# Values estimated by a neural network

With ML-r2SCAN, we obtain for the (Bi_Mg + Mg_Bi) defect complex in BiMg2VO6 in Cmcm (charge: 0) a formation energy of a close antisite pair of 1.95 eV.
With ML-r2SCAN, we obtain for Ge and Cd on each other's sites in Cd2GeO4 in P21/c (charge: 0) a formation energy of a close antisite pair of 3.37 eV.
With ML-r2SCAN, we obtain for the (Co_Ga + Ga_Co) defect complex in CoGa in Pm-3m (charge: 0) a formation energy of a close antisite pair of 2.24 eV.
With ML-r2SCAN, we obtain for Cu and Hg on each other's sites in ScCu4Hg in F-43m (charge: 0) a formation energy of a close antisite pair of 0.40 eV.
Calculations on Mg and Sn on each other's sites in Mg3Sn6O11 in P-3m1 (charge: 0) with ML-r2SCAN yield a formation energy of a close antisite pair of 1.10 eV.
Calculations on the (Ca_Sn + Sn_Ca) defect complex in CaSn(AsO4)2 in C2/m (charge: 0) with ML-r2SCAN yield a formation energy of a close antisite pair of 2.63 eV.
With ML-r2SCAN, we obtain for the (Ni_Fe + Fe_Ni) defect complex in NiFe in P4/mmm (charge: 0) a formation energy of a close antisite pair of 0.22 eV.
With ML-r2SCAN+rVV10, we obtain for Zn and Mg on each other's sites in MgZn2CdTe4 in I-42m (charge: 0) a formation energy of a close antisite pair of -0.07 eV.